# Approximate values from a learned model (not simulated directly)

When NaGd3Cl10 in P63mc is calculated with ML-r²SCAN shifted to the HSE06 gap, the long-wavelength refractive-index anisotropy is 0.0178.
We ran ML-r²SCAN+rVV10 on monoclinic Ba3Zn2Sr4 in C2/m, No. 12 and found that its first (lowest) plasmon energy is 7.2 eV.
When monoclinic CsScF4 in P2_1, No. 4 is calculated with ML-HSE06 hybrid DFT, the predicted lowest direct bandgap is 8.63 eV.
We ran ML-r2SCAN meta-GGA on Ge3Sc2Si in Cmcm and found that its first (lowest) plasmon energy is 17.0 eV.
We ran ML-r2SCAN meta-GGA on trigonal LuCuSeS in P3m1, No. 156 and found that its integrated intensity of the strongest infrared absorption band is 529 km/mol.
We ran ML-r2SCAN meta-GGA on Rh2Be2Zn in I4/mmm and found that its C44 is 115.5 GPa.
When hexagonal TaMnGaC in P6_3mc, No. 186 is calculated with ML-r2SCAN meta-GGA, the volume per atom is 12.8 A^3/atom.
When trigonal Fr3SrHg2F9 in P-3m1, No. 164 is calculated with ML-r2SCAN meta-GGA, the energy separation between the two highest valence bands is 0.001 eV.
We ran ML-r2SCAN meta-GGA on Sc2Pd3Rh in P63/mmc and found that its L* value is 81.6.
We ran ML-r2SCAN meta-GGA on MnPd3Al4 in P4/mmm and found that its spin polarization of the current is 24 %.
When orthorhombic RbNdZnTe3 in Cmcm, No. 63 is calculated with ML-r²SCAN+rVV10 shifted to the HSE06 gap, the direct absorption onset at α = 10 μm⁻¹ is 2.84 eV.
When hexagonal LiHg3 in P6_3/mmc, No. 194 is calculated with ML-r2SCAN meta-GGA, the imaginary dielectric function ε2 (interband only) at 1 eV is 28.3.